Estimates, from a fitted model

Columns: ML-estimated α_L [10⁻⁶ K⁻¹]; ML-estimated ΔH_f [eV/atom]
LaBi$_{3}$O$_{4}$F$_{4}$, 16.7, -2.5
Cd0.95Si0.05, 28.4, 0.03
Nb$_{0.8613}$Hf$_{0.0087}$B$_{2}$, 7.3, -0.73
Ir$_{0.4}$Ru$_{0.6}$, 6.4, -0.02
Zr2N0.08C0.92Se, 9.1, -1.4
Ga$_{0.69}$Fe$_{0.23}$O, 8.3, -1.9
Ti$_{3}$Si$_{0.6}$Ge$_{0.4}$C$_{2}$, 9.3, -0.9
Rh$_{0.6}$Ga$_{0.4}$Br$_{3}$, 24.6, -0.76
H2C0.2484Br0.0216N0.65, 32.0, -0.23
KMgP$_{3}$S$_{9}$, 18.0, -0.71
K$_{2}$Pt$_{2}$O, 23.5, -0.72
NaBi2, 26.9, -0.24
B$_{9}$Te$_{9}$As$_{4}$, 11.3, 0.01
Rb$_{3}$Pb$_{2}$I$_{7}$, 35.1, -1.1
Al$_{2}$TiTe$_{5}$, 16.5, -0.68
Ru0.7Os0.3O2, 5.5, -1.1